# Values estimated by a neural network for known or invented materials

Within ML-DFT-r2SCAN, La12YIn3 (#38) is found to have a plasma energy of 2.2 eV.
MgPdAu6 (#187) was studied in ML-DFT-r2SCAN, where its plasma energy equals 6.7 eV.
Within ML-DFT-r2SCAN, Ir3ZnB2 (#51) is found to have a plasma energy of 5.0 eV.
YWFe11 (#44) was studied in ML-r2SCAN+D4, from the Fermi surface, where its average plasma frequency equals 2.6 eV.
Within ML-DFT-r2SCAN, YBe2Ir (#63) is found to have a plasma energy of 4.2 eV.
K2NaCu32Ag6 (#164) was studied in ML-DFT-r2SCAN, where its plasma energy equals 5.2 eV.
Within ML-r2SCAN+rVV10, La5MgS5 (#12) is found to have a plasma energy of 2.7 eV.
Within ML-DFT-r2SCAN, La3Ag2Au (P-3m1) is found to have a plasma energy of 4.2 eV.